Estimates for ideal, clean interfaces

## CdTe (111)B (F-43m)/Al5C3N (0001) (P63/mmc) junction
surrogate r2SCAN+rVV10 results
ideal work of separation (W_sep): 0.53 J/m2

## Fm-3m TiC(100) on Fd-3m LiGa(110)
surrogate r2SCAN+rVV10 results
ideal work of separation (W_sep): 1.43 J/m2